Output of a DFT surrogate for materials that may not exist (not simulated directly):

At the ML-r²SCAN+rVV10 with HSE06 band edges level, LaN(100) (Fm-3m)/Bi2Al4O9(010) (Pbam), fit 2 shows a valence band offset (LaN relative to Bi2Al4O9) of 2.77 eV. According to ML-HSEsol, Ca3AlSb3 (space group No. 62) has a ΔE_f of -0.99 eV atom⁻¹. At the ML-r²SCAN and r²SCAN+rVV10 level, Ba3As2 (space group No. 164) shows a static ε_r of 22.4. According to ML-r²SCAN+rVV10, Li2CdGeS4 (space group No. 31) has an isotopically pure average lattice thermal conductivity at 300 K (r2SCAN, BTE) of 5.2 W/m-K. At the ML-r²SCAN level, the Li impurity in Ag at T = 400 K shows a ΔG_seg at grain boundaries of -0.10 eV. According to ML-r²SCAN with HSE06 band edges, an Ag3Sb/ZnO(0001) Schottky contact (remark: this method failed a lab check) has an electron barrier height of -0.24 eV. At the ML-r²SCAN with hybrid band edges level, amorphous B0.6Al0.4O0.91N0.39 on GaN (remark: a learned potential made the glass; this method failed a lab check) shows an electron tunneling barrier of 3.53 eV. According to ML-r²SCAN, CdHfO3 (space group No. 62) has a high-frequency dielectric constant ε_∞ (r2SCAN) of 4.75. According to ML-r²SCAN+U, Sr3V2W2O12 (space group No. 1) has an estimated VBM–CBM gap of 0.66 eV. At the ML-r²SCAN level, the (041) surface of LiCoBi4 (space group Pbam) shows a work function of 3.88 eV. At the ML-r²SCAN+rVV10 with HSE06 band edges level, BiVO4(010) (C2/c)/SrZn2P2(0001) (P-3m1) shows a valence band offset (BiVO4 relative to SrZn2P2) of -2.66 eV. At the ML-r²SCAN+U level, the (210) surface of K3CuO2 (space group P42/mnm) (from the bulk band edges) shows an E_vac − E_VBM of 2.29 eV. According to ML-HSE06+SOC, In0.875Ga0.125As/AlAs0.125Sb0.875 on InP(001) (remark: this method failed a lab check) has a valence band offset (In0.875Ga0.125As relative to AlAs0.125Sb0.875) of -0.26 eV. According to ML-r²SCAN with HSE06 band edges, a TiRh3/In2AsP(001) Schottky contact (remark: this method failed a lab check) has an electron barrier height of 0.06 eV. According to ML-r²SCAN, BaPtO3 (space group P63mc) has a ΔE_f of -1.71 eV atom⁻¹. According to ML-HSE06+SOC, the InAs0.4375P0.5625–ZnS0.25Te0.75 heterointerface grown on GaAs(110) (remark: this method failed a lab check) has a conduction band offset (ZnS0.25Te0.75 relative to InAs0.4375P0.5625) of 0.75 eV.